Surrogate-model predictions (not first-principles results)

| Compound | Symmetry | Method | Formation energy [eV per atom] |
|---|---|---|---|
| Bi2Si7C7N2 | Pmn21 | ML-DFT (r2SCAN) | -0.31 |
| radium europium tungsten oxide (Ra2EuW4O11) | Fm-3m, no. 225 | ML-optB86b-vdW | -2.48 |
| Rh-Al compound RhAl2 | I4/mmm, no. 139 | ML-DFT (r2SCAN) | -0.79 |
| RuRh2ZrGa4 | R-3m | ML-DFT (r2SCAN) | -0.64 |
| Sc-Ir-Ag compound Sc3Ir2Ag | P4/mmm, no. 123 | ML-DFT (r2SCAN) | -0.86 |
| Y5AsP3 | Cm, no. 8 | ML-DFT (r2SCAN) | -1.63 |
| GeB2Se6 | Cmc21 | ML-r²SCAN+rVV10 | -0.16 |
| Ni-Pd-Zn compound NiPdZn6 | P4/mmm, no. 123 | ML-DFT (PBEsol) | -0.27 |
| yttrium tantalum niobium germanide (Y2TaNbGe2) | P-4m2, no. 115 | ML-DFT (r2SCAN) | -0.73 |
| RbK2ScV2O8 | P-3m1, no. 164 | ML-DFT (r2SCAN) | -2.79 |
| MgTi4C2N3 | P63/mmc, no. 194 | ML-DFT (r2SCAN) | -1.39 |
| Bi5P8Ir5Ru15Se12S15 | P3m1 | ML-optB86b-vdW | -0.51 |
| TePdAuS2 | I4mm, no. 107 | ML-DFT (r2SCAN) | -0.13 |
| Ba-Mg-In compound BaMgIn3 | I4mm, no. 107 | ML-DFT (r2SCAN) | -0.47 |
| SmV3InIr10W3 | F-43m, no. 216 | ML-DFT (r2SCAN) | -0.38 |
| terbium yttrium scandium telluride (Tb2Y3Sc3Te4) | R3m, no. 160 | ML-r²SCAN+rVV10 | -0.99 |
| Ca4H9Sb | P21/c, no. 14 | ML-r²SCAN+rVV10 | -0.63 |
| Al4GeS4 | F-43m, no. 216 | ML-DFT (r2SCAN) | -0.94 |
| Co2NiAl3 | P4/mmm | ML-DFT (r2SCAN) | -0.59 |
| Ca3InGa4Cu6Ge4 | C2/m, no. 12 | ML-DFT (r2SCAN) | -0.33 |
| barium calcium ruthenium oxide (Ba2CaRuO6) | I4/m, no. 87 | ML-DFT (r2SCAN) | -2.44 |
| Mg2CdSO6 | P-1, no. 2 | ML-DFT (r2SCAN) | -2.09 |
| Tb-Ga-In compound Tb3Ga2In3 | P-62m, no. 189 | ML-DFT (r2SCAN) | -0.66 |
| La3Ru2Cu | P4/mmm | ML-DFT (r2SCAN) | -0.13 |